These calculated values have been blurred a little, so none is exact.

For Ca substituting for Ga paired with a vacancy on the Ga sublattice in monoclinic gallium(III) oxide (remark: Ca_Ga–v_Ga(0) can rearrange into a lower defect; Ca_Ga–v_Ga can rearrange into a lower defect; v_Ga can rearrange into a lower defect), the complex binding energy (> 0 is attractive) for neutral defects expected from approximate DFT-HSE06 is about 2.35 eV.
For a system consisting of substitutional P on the Sb site at the InAs/GaSb(001) interface (1.33 x 10^14 cm^-2), the approximate DFT-r2SCAN impurity energy on the Sb sublattice in the first atomic plane of GaSb, referenced to the principal interfacial site is about -0.02 eV.
Note on substitutional Se on the As site at the In0.5Al0.5As/In0.5Ga0.5As(001) interface (0.72 x 10^14 cm^-2): dopant energy at the interface relative to that in bulk In0.5Ga0.5As with approximate DFT-r2SCAN is 0.0 eV.
Approximate DFT-r2SCAN unrelaxed work of separation for a film of Al3Pt on a-Al2O3 (remark: a learned potential made the glass): about 1.3 J/m2.
[approximate DFT-HSE06] The complex binding energy (> 0 is attractive) for Nb_Sn⁺ + Zn_Sn⁻ -> (Nb_Sn-Zn_Sn)⁰ for Nb on Sn's site next to Zn on Sn's site in rutile SnO2 (P42/mnm) is about 1.53 eV.
Next is the Cl interstitial at the interface between the Ge layer and the underlying Si0.25Ge0.75(001) (1.59 x 10^14 cm^-2) (remark: another sort of site lies lower; the alloy is an ordered stand-in), where approximate DFT-HSE06 puts the ΔE (main interface site → interstitial site in Ge interior) at 0.15 eV.
The dopant energy at the interface relative to that in bulk GaAs for Al- or Ga-site Si at the Al0.5Ga0.5As-on-GaAs(001) interface (1.56 x 10^14 cm^-2), according to approximate DFT-HSE06, is about -0.01 eV.
Using approximate HSE06 (VASP, unrelaxed, k points: 2), we find that the E_seg relative to the bulk for the Al_Si defect coordinated to 1 Ti and 4 Si at site 1 in plane 1 of Si/a-Ti0.50Si0.50 junction sample 23 is -1.13 eV.
Checked the approximate DFT-r2SCAN barrier to long-range migration in three dimensions for migration of the Sn_Mo–V_Mo pair in molybdenum (Mo) (Im-3m, cubic, bcc) and got 1.9 eV.
The table lists the approximate DFT-r2SCAN highest saddle-point energy for solute jumps for migration of the Cl_O–V_O pair in hafnium orthosilicate (HfSiO4) (I4_1/amd, tetragonal, zircon-type, q=+1) (remark: At the highest saddle the closed shell isn't the lowest electronic state) as about 4.11 eV.
Density functional theory with approximate DFT-r2SCAN puts the charge-state transition level (3+/2+) referenced to the VBM for Ge substituting for Si paired with a Si-on-N antisite in beta-silicon nitride (remark: Ge_Si–Si_N can rearrange into a lower defect) at about 0.50 eV.
Using approximate DFT-r2SCAN, we find that the upper bound for the barrier height of long-range 3-D migration for Li migration by the interstitial mechanism in Ga2O3 (C2/m, β-phase, charge +1) is 1.39 eV.
For reference, the approximate r2SCAN with HSE06 band edges Φ_Bp for a film of largely disordered Ti3Sc on a-Al2O3, with 2 O/nm² at the interface (remark: a learned potential made the glass; doubtful) is 4.73 eV.
In the approximate r2SCAN (Ansatz, on a learned potential's structure, coarse mesh) description of a Σ5(100) twist grain boundary in W with N at interstitial site 2, the per-defect segregation energy is about -3.6 eV.
We consider W0.25Mo0.75S2/tin diselenide bilayer, for which the approximate r2SCAN+rVV10 with HSE06 band edges conduction band discontinuity ΔE_c (positive if higher in Mo0.75W0.25S2) is about 0.88 eV.
The approximate DFT-r2SCAN migration barrier height along [0 0 1] for Ge_i diffusion in hafnium orthosilicate (HfSiO4) (I4_1/amd, tetragonal, zircon-type, q=0) (remark: The lowest form's or the saddle's largest moves, in the smaller cell and then in HSE06, add up to over 0.8 Å, so HSE06's value is less sure) is about 0.69 eV.
